triclinic SrMg14NbZn6Cu7 [P1, No. 1]
functional: ML-DFT (r2SCAN)
bare conduction-electron plasma energy E_p: 3.36 eV

BaPd4BiSb2 [P4/mmm]
functional: ML-DFT (r2SCAN)
bare conduction-electron plasma energy E_p: 4.50 eV

tetragonal Ca2CrSi2 [P4/mbm, No. 127]
functional: ML-DFT (r2SCAN)
bare conduction-electron plasma energy E_p: 2.12 eV

Al5NiMo4 [P4/mmm]
functional: ML-DFT (r2SCAN)
bare conduction-electron plasma energy E_p: 4.78 eV